Estimates, from a fitted model

Table. ML-estimated melting temperature T_m [K].
Gd26Ir8Ge9: 1539
BPtC: 1527
Nb3Si2: 2726
Gd2Sn17: 726
GdRh10Mo2: 1983
Cs0.8K0.2SmS2: 1820
Rb3ErBr6: 1030
IrO(SeO4): 860
K3LaI6: 825
MnIn2NiS5: 1208
W2Ir: 2924
Fe0.182Pt0.728Se2: 1158
V6Cl4S2: 1413
Sb14Rh3: 979
I4/mmm HO2: 256
Mn2CrGe: 1492
C2/c Mn(NO2)2: 610
La26VIn9Co3Ru8: 1015
K4WO5: 1215
BaNa2Zn(PSe4)2: 948
Pm-3m VAu: 1681
In13Zn4: 440
AuMn3As2: 1223
KCdI3: 640
RbInTe2: 1044
CsAg2Br3: 623
TiZn: 1397
Sm26Ni8Pb9: 1224
Mn3Cr6Ag4O14: 1768
SnCl4: 290
Cu2Sn(AsS3)2: 789
AgPb2: 605